Rough figures, taken from calculations and perturbed at random

Calculations on Si_i carrying total charge +2 in InGaAs2 (ordered zinc-blende) with approximate HSE06 yield a migration barrier (within the (0 0 1) plane) of 0.89 eV.